Formula  Space group  Method  Remark  Estimated band gap [eV]
BiCaO2Br  P2_1/m  ML-r2SCAN  -  3.84
Zr3Y2La13O11  Fm-3  ML-r²SCAN+rVV10  -  0.00
Ni2YSiC  Cmcm  ML-r2SCAN  -  0.00
In2C4Sn2N2H16Se7  C2/c  ML-r²SCAN+rVV10  -  2.09
Sn2Au2Sb  Cc  ML-r²SCAN+rVV10  -  0.00
Th2TiAl3MgNaO12  C2  ML-r2SCAN  -  3.72
Li3CeGe6Te14  C2/m  ML-r²SCAN+rVV10  -  0.00
In4Pt2LaSr  Amm2  ML-r2SCAN  -  0.00
Ga6Ta6La  P6/mmm  ML-r2SCAN  -  0.00
Na3Gd8Cu3Ru15O50  R-3m  ML-r²SCAN+U  -  0.00
Al4DySr2Si5O17  P4/nmm  ML-r2SCAN  4f levels left out  0.22
RuTiLaGe2  I-4m2  ML-r2SCAN  -  0.00